crystal  space group  system  method  remark  result
cubic InMgSc₂  Fm3̄m  (111) surface plane  ML-r2SCAN  -  work function 3.39 eV
monoclinic AgHg₂InSe₄  Cm  -  ML-r2SCAN+rVV10  -  shear modulus 11.6 GPa
Al₀.₂₅Ga₀.₇₅As₀.₃₇₅P₀.₆₂₅/In₀.₈₇₅Al₀.₁₂₅As₀.₉₃₇₅P₀.₀₆₂₅ heterojunction, pseudomorphic on InP(001)  -  -  ML-HSE06 with spin–orbit coupling  this method failed a lab check  hole barrier from the first layer into the second -0.09 eV
monoclinic Bi₄MgTe₇  C2/m  V_Bi⁰ center, Bi-rich  ML-r2SCAN+rVV10  -  formation energy 1.82 eV
AlPO₄ (101̄2)–Ta (110) interface  -  -  ML-r2SCAN+rVV10 with HSE06 band edges  -  electron barrier 2.82 eV
CaGe on c-BN (001)  -  -  ML-r2SCAN with HSE06 band edges  this method failed a lab check  electron barrier 2.91 eV
cubic BiPtS  P2₁3  (111) surface plane  an ML model of the study of adsorption in HSE06 (starting from r2SCAN's structures)  -  adsorption energy of S by HSE06 -0.22 eV
orthorhombic Cs₆Dy₅In₄Nb₃O₃₀Ta₂  Pnma  (100) surface plane  ML-r2SCAN  -  surface energy 0.59 J/m2
Mo₂N (001)–Co (0001) interface  -  -  ML-r2SCAN+rVV10  this method failed a lab check  work of separation 3.66 J/m²
glassy Mg₂₄.₅Si₂₁.₇O₂₅.₈N₂₈  -  -  ML-r2SCAN  a learned potential made the glass  static dielectric constant 9.5
YPd3 on ZnS(110)  -  -  ML-r2SCAN with HSE06 band edges  this method failed a lab check  electron barrier 1.28 eV
tetragonal RbSeTl  P4/nmm  -  ML-r2SCAN+rVV10  -  formation energy -0.87 eV/atom
orthorhombic Bi₂Mg₂O₅  Pnma  -  ML-r2SCAN  -  electron effective mass 0.62 m_e
cubic Cd₇HgTe₈  F4̄3m  Dy_Cd center  ML-HSE06  further charges may be stable; 4f levels left out  transition level above valence band (+1/0) 1.27 eV
Ba2HfSnSe6  Fm-3m  -  ML-r2SCAN+rVV10  -  formation energy -1.55 eV/atom
monoclinic HoO₁₂P₄Rb  C2/c  -  ML-HSE06  -  electronic permittivity 2.49
Ti5PdN4Cl2  Amm2  -  ML-r2SCAN  -  formation energy -1.60 eV/atom
monolayer GaS on HfTe2  -  -  ML-r2SCAN+rVV10 with HSE06 band edges  this method failed a lab check  electron barrier 1.27 eV
tetragonal Al₅HoZr  P4/mmm  -  ML-r2SCAN  -  bulk modulus 91 GPa
In₀.₀₆₂₅Al₀.₇₅Ga₀.₁₈₇₅Sb/Ga₀.₂₅Al₀.₇₅Sb heterojunction, pseudomorphic on AlSb(001)  -  -  ML-HSE06 with spin–orbit coupling  this method failed a lab check  electron barrier from the first layer into the second -0.01 eV
C18H12O14Yb2  P-1  F on O's site  ML-r2SCAN with HSE06 band edges  further charges may be stable  transition level above valence band (0/-1) 3.52 eV
rhombohedral AgCTi₂  R3̄m  -  ML-r2SCAN  -  plasma frequency 3.33 eV
RhTe₂ on ZnO (0001̄)  -  -  ML-r2SCAN with HSE06 band edges  this method failed a lab check  electron barrier 1.72 eV
orthorhombic BCuSe₂  Pna2₁  Cr_Cu center  ML-DD-RSH-CAM  further charges may be stable  transition level above valence band (+1/0) 1.05 eV